Machine-learning estimates, not calculations

Task: estimate the estimated HSE06 result for a single Sc atom replacing Hf adjacent to a single Si atom replacing Hf in monoclinic HfO2.
Answer: binding energy (positive if they attract) (Sc_Hf(+1) + Si_Hf(+1) → Sc_Hf–Si_Hf(+2)) 0.48 eV